Estimated by a model fitted to DFT

monoclinic MgV2O6(001) covered by hexagonal Zn(0001)
functional: ML-predicted r2SCAN+rVV10
remark: this method failed a lab check: work of separation
ideal work of separation (W_sep): 0.49 J m⁻²

Pm-3m YZn(110) on P4/mbm Hf3Si2(110)
functional: ML-predicted r2SCAN+rVV10
ideal work of separation (W_sep): 3.53 J m⁻²

Pbca PdSe2(001) on F-43m GaAs(100)
functional: ML-predicted r2SCAN+rVV10
ideal work of separation (W_sep): 0.54 J m⁻²

rock-salt TbAs(100) covered by cubic Mo3Si(110)
functional: ML-predicted r2SCAN+rVV10
ideal work of separation (W_sep): 2.77 J m⁻²

I4/mmm In(001) on R-3m NaYS2(0001)
functional: ML-predicted r2SCAN+rVV10
remark: this method failed a lab check: work of separation
ideal work of separation (W_sep): 0.51 J m⁻²

orthorhombic CrB(021) covered by tetragonal TaO2(101)
functional: ML-predicted r2SCAN+rVV10
ideal work of separation (W_sep): 4.07 J m⁻²

MAX-phase Zr2InN(10-10) covered by hexagonal Sm(0001)
functional: ML-predicted r2SCAN+rVV10
ideal work of separation (W_sep): 1.97 J m⁻²

6H SiC(0001)A covered by rhombohedral MoS2(0001)
functional: ML-predicted r2SCAN+rVV10
ideal work of separation (W_sep): 1.15 J m⁻²

tetragonal RbN3(100) covered by rhombohedral LaCuO2(01-12)
functional: ML-predicted r2SCAN+rVV10
ideal work of separation (W_sep): 0.75 J m⁻²

cubic GeTe(110) covered by half-Heusler LiAlSi(110)
functional: ML-predicted r2SCAN+rVV10
ideal work of separation (W_sep): 1.09 J m⁻²

hexagonal Hf(10-10) covered by hexagonal Ru(10-10)
functional: ML-predicted r2SCAN+rVV10
ideal work of separation (W_sep): 5.64 J m⁻²

Pnma MoGe2(001) on Pm-3m ThRh3(100)
functional: ML-predicted r2SCAN+rVV10
ideal work of separation (W_sep): 4.42 J m⁻²

tetragonal SrHCl(001) covered by cubic NiMnSb(100)
functional: ML-predicted r2SCAN+rVV10
remark: this method failed a lab check: work of separation
ideal work of separation (W_sep): 0.7 J m⁻²

cubic SiC2N4(100) covered by chalcopyrite CuBS2(103)
functional: ML-predicted r2SCAN+rVV10
ideal work of separation (W_sep): 0.75 J m⁻²

CoAl(110) on MoB(112) (α-MoB structure)
functional: ML-predicted r2SCAN+rVV10
remark: this method has passed no lab check, and failed one on pairs that react
separation work: 3.98 J m⁻²

hexagonal ScTe(10-13) covered by cubic FeRh(111)
functional: ML-predicted r2SCAN+rVV10
ideal work of separation (W_sep): 2.92 J m⁻²

Ba(110) on NbSi2(0001) (C40 structure)
functional: ML-predicted r2SCAN+rVV10
remark: this method has passed no lab check, and failed one on pairs that react
separation work: 1.91 J m⁻²

cubic Rb2TeCl6(100) covered by tetragonal HfO2(100)
functional: ML-predicted r2SCAN+rVV10
ideal work of separation (W_sep): 0.31 J m⁻²

cubic LiZn(110) covered by hexagonal ScB2(10-11)
functional: ML-predicted r2SCAN+rVV10
ideal work of separation (W_sep): 2.27 J m⁻²

L12 VRh3(110) covered by L12 VIr3(110)
functional: ML-predicted r2SCAN+rVV10
ideal work of separation (W_sep): 7.1 J m⁻²

hexagonal FeSn(10-10) covered by orthorhombic Pd3Te2(010)
functional: ML-predicted r2SCAN+rVV10
ideal work of separation (W_sep): 1.93 J m⁻²

Pm-3m SrTiO3(100) on Cmcm AgCuS(110)
functional: ML-predicted r2SCAN+rVV10
ideal work of separation (W_sep): 0.88 J m⁻²

Ti(0001) on top of corundum-type Al2O3(11−20)
functional: ML-predicted r2SCAN+rVV10
remark: this method failed a lab check: a work of adhesion's change between two substrates
separation work: 2.73 J m⁻²

orthorhombic Cu2CdGeS4(010) covered by orthorhombic Y4C5(010)
functional: ML-predicted r2SCAN+rVV10
remark: this method failed a lab check: work of separation
ideal work of separation (W_sep): 2.78 J m⁻²